Estimated by a model fitted to DFT

[ML-estimated HSE06] crystalline InGaZnO4, with Ga and Zn ordered in rows, Re at a site normally held by In and the Ge-on-Ga substitution side by side: defect-pair binding energy for Ge_Ga(+1) + Re_In(+4) → Ge_Ga–Re_In(+5) = -1.2 eV
[ML-estimated HSE06] HfZrO4 (Pc), 1NN complex of Sr at a site normally held by Hf with a single W atom replacing Hf, an ordered alloy: defect-pair binding energy for Sr_Hf(-2) + W_Hf(-2) → Sr_Hf–W_Hf(-4) = -0.32 eV